These calculated values have been blurred a little, so none is exact

approximate HSE06 run on bixbyite In2O3, Mo_{In}-Zr_{In} pair finished: complex binding energy (energy released on pairing) for Fermi level at the host's own trapped hole's level = -0.77 eV
approximate HSE06 run on ferroelectric orthorhombic HfO2, Ti_{Hf}-V_{O} pair finished: complex binding energy (energy released on pairing) for Ti_{Hf}[−2] + V_{O}[−2] → (Ti_{Hf}–V_{O})[−4] = -0.12 eV
approximate HSE06 run on α-Al2O3 in R-3c, C on Al's site next to Hf on Al's site (remark: C_Al–Hf_Al(-4) can rearrange into a lower defect; C_Al–Hf_Al(-4) has rearranged away from the named sites; the host may rearrange around C_Al–Hf_Al(-4); C_Al–Hf_Al(-4) may not be converged; the host may rearrange around C_Al(-3)) finished: complex binding energy (energy released on pairing) for C_{Al}[−3] + Hf_{Al}[−1] → (C_{Al}–Hf_{Al})[−4] = 3.75 eV
approximate HSE06 run on wurtzite AlN in P6_3mc, no. 186, Ge_{Al}-Hf_{Al} pair finished: complex binding energy (energy released on pairing) for Ge_{Al}[−1] + Hf_{Al}[−1] → (Ge_{Al}–Hf_{Al})[−2] = 1.44 eV
approximate HSE06 run on wurtzite GaN, Si_{Ga}-V_{N} pair finished: complex binding energy (energy released on pairing) for neutral defects = 0.1 eV
approximate HSE06 run on InGaZnO4 in P2/m, no. 10, Li_{Zn}-Li_{Zn} pair, alloy with ordered site occupancy (remark: the host may rearrange around Li_Zn–Li_Zn(+1); a lower state of Li_Zn–Li_Zn(+1) may be missing) finished: complex binding energy (energy released on pairing) for Li_{Zn}[0] + Li_{Zn}[+1] → (Li_{Zn}–Li_{Zn})[+1] = 0.39 eV
approximate HSE06 run on beta-Si3N4 in P6_3/m, no. 176, C_{Si}-Ge_{Si} pair finished: complex binding energy (energy released on pairing) for C_{Si}[−1] + Ge_{Si}[0] → (C_{Si}–Ge_{Si})[−1] = 0.54 eV
approximate HSE06 run on bixbyite Sc2O3, V_{O}-V_{Sc} pair (remark: the host may rearrange around v_O–v_Sc(+2)) finished: complex binding energy (energy released on pairing) for V_{O}[+2] + V_{Sc}[0] → (V_{O}–V_{Sc})[+2] = 1.31 eV
approximate HSE06 run on h-BN in P6_3/mmc, no. 194, Al_{B}-C_{B} pair finished: complex binding energy (energy released on pairing) for Al_{B}[−1] + C_{B}[0] → (Al_{B}–C_{B})[−1] = 0.12 eV
approximate HSE06 run on monoclinic ZrO2 in P21/c, C on O's site next to Ga on Zr's site finished: complex binding energy (energy released on pairing) for C_{O}[+3] + Ga_{Zr}[−1] → (C_{O}–Ga_{Zr})[+2] = 2.25 eV
approximate HSE06 run on 3C-SiC, N_{C}-O_{C} pair finished: complex binding energy (energy released on pairing) for N_{C}[+1] + O_{C}[0] → (N_{C}–O_{C})[+1] = -0.29 eV
approximate HSE06 run on low quartz (SiO2), Sn_{Si}-V_{Si} pair (remark: Sn_Si–v_Si(0) may not be converged; Sn_Si–v_Si can rearrange into a lower defect) finished: complex binding energy (energy released on pairing) for neutral defects = 1.42 eV